Learned estimates of DFT results for known or invented materials.

We ran an ML model of a dielectric-dependent hybrid + spin-orbit coupling on the interface of BaxSr1−xZrO3 (x = 0.5) with potassium tantalate, strained to PbTiO3 (001) (remark: this method failed a lab check) and found that its barrier height for electrons going from the first layer to the second layer is -1.60 eV.
When a neutral C vacancy in Ta2TiC2 (R-3m) (C-rich) is calculated with ML-r2SCAN meta-GGA, the defect formation enthalpy ΔHf is 2.38 eV.
We ran ML-r2SCAN+rVV10 on tetragonal CoPt(001)/tetragonal lead titanate (100) (remark: this method failed a lab check) and found that its work of separation W_sep is 2.05 J/m^2.
When the interface of GaAs1−xSbx (x = 0.8125) with In0.1875Ga0.8125As0.9375Sb0.0625, strained to InP (001) is calculated with ML-HSE06 + spin-orbit coupling (remark: this method failed a lab check), the barrier height for holes going from the first layer to the second layer is 0.51 eV.
When a (010)-oriented surface of monoclinic KLiTa2Si4O14 (P2_1) is calculated with ML-r2SCAN meta-GGA, the ionization potential is 6.57 eV.
When the Rh3Se8/silicon(001) metal-semiconductor junction is calculated with ML-r2SCAN with HSE06 band edges (remark: this method failed a lab check), the electron barrier height is 0.33 eV.
When orthorhombic Hg5As2Se3S5 (Pmn2_1) is calculated with ML-r2SCAN meta-GGA, the B0 is 26.0 GPa.
We ran ML-r2SCAN meta-GGA on a pair of Zn_Ru and Ru_Zn antisite defects in cubic Ru5Zn8 (I-43m) (charge: 0) and found that its formation energy of a close antisite pair is 0.16 eV.
When triclinic LiY7Zn7SiF40 (P1) is calculated with ML-r2SCAN+U, the formation energy per atom is -3.61 eV atom⁻¹.
When carbon substituting for bismuth in monoclinic Fr10Mn2Ag3Bi3Ru2 (P2_1) is calculated with ML-HSE06 hybrid DFT (remark: further charges may be stable), the (0/-) thermodynamic transition level above the valence band edge is 0.98 eV.
When triclinic Na3Y2AgBi6S14 (P1) is calculated with ML-r2SCAN+rVV10, the hole effective mass mh* is 0.97 mₑ.
We ran ML-r2SCAN with HSE06 band edges on lithium substituting for calcium in monoclinic Ca3Al2As4 (C2/c) (remark: further charges may be stable) and found that its (0/-) thermodynamic transition level above the valence band edge is 0.00 eV.